Machine-learning estimates for known or invented materials:

formula & symmetry & method & resistivity at 300 K [μΩ cm] \\
\hline
Nb$_{2}$Ti$_{5}$Zr & #42 & ML-DFT-r2SCAN & 104 \\